Rough figures, taken from calculations and perturbed at random

| Formula | Space group | Case | Method | Remark | Result |
|---|---|---|---|---|---|
| ZrO2 | P21/c | Hf hopping via vacancies, monoclinic, on Zr's site, paired with a vacancy of Zr, charge -4 | approximate r2SCAN | - | migration enthalpy (along [0 0 1]) 2.61 eV |
| bixbyite Y2O3 | - | Hf substituting Y and migrating via a Y vacancy carrying total charge -2 | approximate HSE06 | - | diffusion barrier (in all three dimensions) 3.02 eV |
| anatase TiO2 | - | K_i [+1] | approximate r2SCAN | - | migration energy (in all three dimensions) 0.99 eV |
| CaF2 | Fm-3m | Cl in interstitial configuration [+1], fluorite-type | approximate r2SCAN | - | diffusion barrier (in all three dimensions) 1.42 eV |
| ZnTe | - | vacancy-mediated Mg_Zn (V_Zn partner) with charge -2, zinc-blende | approximate HSE06 | - | migration enthalpy (in all three dimensions) 1.4 eV |
| Ga2O3 | C2/m | Ga-site Zn with an adjacent Ga vacancy carrying total charge -4, β-phase | approximate r2SCAN | The guest and the vacancy have formal charges of one sign, so they may repel, and be kept together only by the definition | kinetic barrier to long-range diffusion (along [0 0 1]) 1.95 eV |
| C | Fd-3m | He interstitial carrying total charge 0, diamond-cubic | approximate r2SCAN | - | migration barrier (in all three dimensions) 2.78 eV |
| SnO | P4/nmm | sulfur hopping via vacancies, tetragonal, on O's site, paired with a vacancy of O, charge 0 | approximate HSE06 | The lowest form's or the saddle's largest moves, in the smaller cell and then in HSE06, add up to over 0.8 Å, so HSE06's value is less sure | migration barrier (within the (0 0 1) plane) 1.16 eV |
| cubic BN | - | Cu_int, q = +1 | approximate r2SCAN | - | rate-limiting migration barrier (in all three dimensions) 0.55 eV |
| WC-type tantalum nitride | P-6m2 | vacancy-assisted diffusion of substitutional vanadium on tantalum sites | approximate DFT (r2SCAN) | - | energy barrier for migration within the (0 0 1) plane 3.58 eV |
| GaN | - | Si on interstitial sites in the +2 charge state, wurtzite | approximate r2SCAN | In r2SCAN a form with the displaced host atom further from the guest, or the host further rearranged, lies up to 0.3 eV below the lowest compact form | energy barrier for diffusion (excluding formation) (within the (0 0 1) plane) 1.2 eV |
| GaP | F-43m | As migration by the vacancy mechanism, zinc-blende, on P's site, paired with a vacancy of P, charge -1 | approximate HSE06 | - | kinetic barrier to long-range diffusion (in all three dimensions) 2.98 eV |
| GaSb | - | La interstitial carrying total charge +3, zinc-blende | approximate r2SCAN | - | migration barrier (in all three dimensions) 1.94 eV |
| Sc2O3 | Ia-3 | +1 state of interstitially diffusing Sb, bixbyite | approximate r2SCAN | - | migration enthalpy (in all three dimensions) 2.79 eV |
| GeO2 | P3121 | diffusing Ni interstitials with charge +2, α-quartz, unpaired electrons: 2 | approximate r2SCAN | - | hopping barrier for long-range diffusion (along [0 0 1]) 0.01 eV |
| WSe2 | P63/mmc | Sn migration by the interstitial mechanism, bulk 2H, charge +2 | approximate r2SCAN | r2SCAN's barrier changed by -0.26 eV from the smaller supercell to the larger, so it may not be converged in the cell's size | migration barrier (within the (0 0 1) plane) 1.06 eV |
| 4H-SiC | - | K_int [+1] | approximate HSE06 | r2SCAN's barrier changed by -0.42 eV from the smaller supercell to the larger, so it may not be converged in the cell's size; At the highest saddle the closed shell isn't the lowest electronic state | migration energy (within the (0 0 1) plane) 1.92 eV |
| Cu2O | Pn-3m | C migration by the interstitial mechanism, cuprite, charge 0 | approximate r2SCAN | In r2SCAN the search met a form with two or more host atoms on other elements' sites, 1.3 eV under the path's top | diffusion barrier (in all three dimensions) 1.53 eV |
| Y3Al5O12 | Ia-3d | migration of interstitial Zr, garnet, charge +4 | approximate HSE06 | In r2SCAN a form with the displaced host atom further from the guest, or the host further rearranged, lies up to 0.2 eV below the lowest compact form | migration energy (in all three dimensions) 2.09 eV |
| MgO | Fm-3m | Ca substituting Mg and migrating via a Mg vacancy, q = -2, rock-salt | approximate r2SCAN | - | rate-limiting migration barrier (in all three dimensions) 2.38 eV |
| SnO2 | - | Li on interstitial sites in the +1 charge state, rutile | approximate r2SCAN | - | diffusion barrier (along [0 0 1]) 0.15 eV |
| Si2N2O | - | interstitial Mn atoms with charge +2, orthorhombic, unpaired electrons: 5 | approximate HSE06 | - | energy barrier for diffusion (excluding formation) (along [0 0 1]) 0.77 eV |
| Al2O3 | - | vacancy-assisted Si on Al sites (with V_Al) in the -2 charge state, corundum | approximate HSE06 | - | migration enthalpy (within the (0 0 1) plane) 1.86 eV |
| YOF | R-3m | Au_int, q = +1, rhombohedral | approximate r2SCAN | - | rate-limiting migration barrier (within the (0 0 1) plane) 1.26 eV |
| ZnS | - | Al on interstitial sites in charge state +3, zinc-blende | approximate r2SCAN | In r2SCAN a form with the displaced host atom further from the guest, or the host further rearranged, lies up to 0.3 eV below the lowest compact form | rate-limiting migration barrier (in all three dimensions) 1.89 eV |
| AlN | - | interstitial Br atoms carrying total charge -1, wurtzite | approximate r2SCAN | r2SCAN's barrier changed by +0.30 eV from the smaller supercell to the larger, so it may not be converged in the cell's size | rate-limiting migration barrier (within the (0 0 1) plane) 1.43 eV |
| polar orthorhombic HfO2 | - | Hf-site Si with an adjacent Hf vacancy in the -4 charge state | approximate HSE06 | - | energy barrier for diffusion (excluding formation) (along [1 0 0]) 3.46 eV |
| InGaAs2 | P-4m2 | interstitial oxygen diffusion, ordered zinc-blende, charge 0 | approximate r2SCAN | - | migration barrier (within the (0 0 1) plane) 1.78 eV |
| AlAs | - | Sn on the Al site paired with a Al vacancy with charge -2, zinc-blende | approximate r2SCAN | - | migration enthalpy (in all three dimensions) 2.05 eV |
| LiTaO3 | R3c | interstitial As in charge state +3, rhombohedral | approximate HSE06 | - | migration enthalpy (in all three dimensions) 3.19 eV |
| Nb | Im-3m | He interstitial, bcc | approximate r2SCAN | - | migration barrier (in all three dimensions) 0.11 eV |
| Ni | Fm-3m | Ta on Ni moving with a neighbouring V_Ni, fcc | approximate r2SCAN | - | hopping barrier for long-range diffusion (in all three dimensions) 1.62 eV |